Formula, Functional, Remark, Result
Hg0.125Mg0.875S/AlAs0.25P0.75 interface on GaAs(001), ML-HSE06+SOC, this method failed a lab check, conduction band offset (AlAs0.25P0.75 relative to Hg0.125Mg0.875S) -0.1 eV
In0.25Ga0.75As/InAs0.875Sb0.125 on AlAs0.6875Sb0.3125(001), ML-HSE06+SOC, this method failed a lab check, conduction band offset (InAs0.875Sb0.125 relative to In0.25Ga0.75As) -0.3 eV
GaAs0.875Sb0.125/In0.25Al0.75As interface on GaAs(110), ML-HSE06+SOC, this method failed a lab check, conduction band offset (In0.25Al0.75As relative to GaAs0.875Sb0.125) 0.1 eV
GaSb/AlAs0.8125Sb0.1875 interface on GaAs(110), ML-HSE06+SOC, this method failed a lab check, conduction band offset (AlAs0.8125Sb0.1875 relative to GaSb) 0.0 eV